Estimated by a model fitted to DFT

Compound, Method, Work of separation [J/m²]
Pm-3m Ti3InN(111) on R-3m Bi(0001), estimated r2SCAN+rVV10, 1.4